β-Ga2O3/β-AlGaO3 on β-Al1.25Ga0.75O3(010) by an ML model of a dielectric-dependent hybrid + spin-orbit coupling (remark: this method failed a lab check) => hole barrier from the first layer into the second 0.0 eV
KTa0.5Sb0.5O3/CaZr0.75Ti0.25O3 on KTaO3(001) by an ML model of a dielectric-dependent hybrid + spin-orbit coupling (remark: this method failed a lab check) => hole barrier from the first layer into the second -0.2 eV
CaHfO₃/BaSnO₃, (001) orientation, at the in-plane lattice constant of LaAl₀.₅Ga₀.₅O₃ by an ML model of a dielectric-dependent hybrid + spin-orbit coupling (remark: this method failed a lab check) => hole barrier from the first layer into the second 0.4 eV
SrHfO₃/KNbO₃, (001) orientation, at the in-plane lattice constant of SmScO₃ by an ML model of a dielectric-dependent hybrid + spin-orbit coupling (remark: this method failed a lab check) => hole barrier from the first layer into the second -0.4 eV
AgNbO₃/SrZrO₃, (001) orientation, at the in-plane lattice constant of La₀.₅Y₀.₅Sc₀.₅Lu₀.₅O₃ by an ML model of a dielectric-dependent hybrid + spin-orbit coupling (remark: this method failed a lab check) => hole barrier from the first layer into the second 1.2 eV
β-AlGa₀.₇₅In₀.₂₅O₃/β-Al₀.₂₅In₀.₂₅Ga₁.₅O₃, (001) orientation, at the in-plane lattice constant of β-Al₀.₇₅In₀.₂₅GaO₃ by an ML model of a dielectric-dependent hybrid + spin-orbit coupling (remark: this method failed a lab check) => hole barrier from the first layer into the second -0.2 eV
β-Ga₁.₇₅Al₀.₂₅O₃/β-Al₁.₂₅In₀.₂₅Ga₀.₅O₃, (010) orientation, at the in-plane lattice constant of β-Al₀.₅Ga₁.₅O₃ by an ML model of a dielectric-dependent hybrid + spin-orbit coupling (remark: this method failed a lab check) => hole barrier from the first layer into the second 0.2 eV
Ba₀.₅Ca₀.₅Zr₀.₇₅Sn₀.₂₅O₃/SrSnO₃, (001) orientation, at the in-plane lattice constant of LaScO₃ by an ML model of a dielectric-dependent hybrid + spin-orbit coupling (remark: this method failed a lab check) => hole barrier from the first layer into the second 0.1 eV
LaScO₃/PbTi₀.₇₅Zr₀.₂₅O₃, (001) orientation, at the in-plane lattice constant of LaScO₃ by an ML model of a dielectric-dependent hybrid + spin-orbit coupling (remark: this method failed a lab check) => hole barrier from the first layer into the second -1.0 eV
LaScO₃/LaLuO₃, (001) orientation, at the in-plane lattice constant of PbSnO₃ by an ML model of a dielectric-dependent hybrid + spin-orbit coupling (remark: this method failed a lab check) => hole barrier from the first layer into the second -0.4 eV
Ba₀.₅Pb₀.₅Hf₀.₂₅Sn₀.₇₅O₃/LaIn₀.₇₅Sc₀.₂₅O₃, (001) orientation, at the in-plane lattice constant of BiInO₃ by an ML model of a dielectric-dependent hybrid + spin-orbit coupling (remark: this method failed a lab check) => hole barrier from the first layer into the second 0.0 eV
SrSn0.75Ti0.25O3/LaScO3 on GdScO3(001) by an ML model of a dielectric-dependent hybrid + spin-orbit coupling (remark: this method failed a lab check) => hole barrier from the first layer into the second -0.5 eV